TcNa<sub>2</sub>F<sub>9</sub> [P-62m] by ML-r2SCAN → m<sub>h</sub>* 13.5 mₑ
MnCoNiF<sub>6</sub> [P4<sub>2</sub>nm] by ML-r²SCAN+U → m<sub>h</sub>* 9.5 mₑ
stillwellite-type strontium boroarsenate by ML-r2SCAN → m<sub>h</sub>* 2.02 mₑ
NbTiScO<sub>6</sub> [P4<sub>2</sub>nm] by ML-r2SCAN → m<sub>h</sub>* 1.90 mₑ
Rb<sub>5</sub>HgAsRhF<sub>14</sub> [P1] by ML-r2SCAN → m<sub>h</sub>* 28.4 mₑ
Cu<sub>6</sub>Ge<sub>6</sub>MoO<sub>18</sub> [C2/c] by ML-r2SCAN → m<sub>h</sub>* 11.2 mₑ
PaThBiO<sub>6</sub> [Pmmm] by ML-r2SCAN → m<sub>h</sub>* 1.01 mₑ
TaRaO<sub>2</sub>N [P4/mmm] by ML-r2SCAN → m<sub>h</sub>* 0.43 mₑ
BaAs<sub>2</sub>S<sub>4</sub> [P2<sub>1</sub>/c] by ML-r²SCAN+rVV10 → m<sub>h</sub>* 1.59 mₑ
SnSr<sub>2</sub>Se<sub>3</sub> [P-3m1] by ML-r²SCAN+rVV10 → m<sub>h</sub>* 0.70 mₑ
BaHgPb4F12 [P63cm] by ML-r2SCAN → m<sub>h</sub>* 10.4 mₑ
Rb<sub>5</sub>K<sub>5</sub>Te<sub>5</sub>Cl<sub>12</sub>F<sub>18</sub> [C2/c] by ML-r2SCAN → m<sub>h</sub>* 13.7 mₑ
TlNaRb<sub>2</sub>Br<sub>6</sub> [Fm-3m] by ML-r²SCAN+rVV10 → m<sub>h</sub>* 1.79 mₑ
MgTeS<sub>4</sub> [P2/m] by ML-r²SCAN+rVV10 → m<sub>h</sub>* 0.69 mₑ
Al<sub>8</sub>In<sub>3</sub>AsP<sub>12</sub> [P1] by ML-r2SCAN → m<sub>h</sub>* 0.93 mₑ
Ba3YCoO6 [C2/c] by ML-r²SCAN+U → m<sub>h</sub>* 7.6 mₑ
TaKB<sub>2</sub>O<sub>6</sub> [Pmn2<sub>1</sub>] by ML-r²SCAN+rVV10, averaged at 300 K → avg. m<sub>h</sub>* 2.63 mₑ
MgCdOS [R3m] by ML-HSE06+SOC → m<sub>h</sub>* 1.05 mₑ
Zn2Sb4O12·8H2O [P-1] by ML-r2SCAN → m<sub>h</sub>* 7.2 mₑ
K2Sc2P2O [I4/mmm] by ML-r2SCAN → m<sub>h</sub>* 0.54 mₑ
Be<sub>8</sub>MgC<sub>3</sub>N<sub>2</sub> [I-4m2] by ML-r2SCAN → m<sub>h</sub>* 0.68 mₑ
SrPdF<sub>6</sub> [Cmcm] by ML-r2SCAN → m<sub>h</sub>* 5.3 mₑ
K7LiTa8Ga16O48 [C2/m] by ML-r2SCAN → m<sub>h</sub>* 11.3 mₑ
Sc<sub>2</sub>YNdO<sub>6</sub> [P4<sub>2</sub>mc] by ML-r2SCAN → m<sub>h</sub>* 1.85 mₑ
Al2Zn2Cu4Si2Se11 [C2/m] by ML-r2SCAN → m<sub>h</sub>* 0.97 mₑ
V<sub>3</sub>ScBa<sub>2</sub>O<sub>11</sub> [P2<sub>1</sub>/c] by ML-r2SCAN → m<sub>h</sub>* 9.5 mₑ
AgTbO<sub>2</sub> [R-3m] by ML-r2SCAN → m<sub>h</sub>* 1.61 mₑ
ZnH<sub>4</sub>As<sub>2</sub>O<sub>8</sub> [I-42d] by ML-r2SCAN → m<sub>h</sub>* 9.2 mₑ
PdBi<sub>4</sub>TiMg<sub>2</sub>O<sub>12</sub> [P2] by ML-r2SCAN → m<sub>h</sub>* 2.84 mₑ
Fr3Ag3Mo3WCl21 [P312] by ML-r²SCAN+U+rVV10 → m<sub>h</sub>* 5.8 mₑ
Sr2ZnBiAs [Cmc2_1] by ML-r²SCAN+rVV10 → m<sub>h</sub>* 0.263 mₑ
C<sub>8</sub>H<sub>10</sub>K<sub>2</sub>N<sub>2</sub>Zn [C2/c] by ML-r²SCAN+rVV10 → m<sub>h</sub>* 6.6 mₑ